Predictions of a model fitted to DFT for real and hypothetical materials (not calculations).

1. a-Si0.6N0.4O2.2 on top of ML WS2: ML-r2SCAN with hybrid band edges (remark: a learned potential made the glass; this method failed a lab check) conduction-band offset ΔE_c (barrier for electrons) 1.66 eV
2. InAlWSe6 (P321): ML-r2SCAN+rVV10 modulus of rigidity 16.8 GPa
3. CrMnAu2 (I-4m2): ML-DFT (r2SCAN) predicted bandgap 0.00 eV
4. ML BiOI/Zn (10-10) interface: ML-r2SCAN+rVV10 unrelaxed interfacial cleavage energy 0.30 J m-2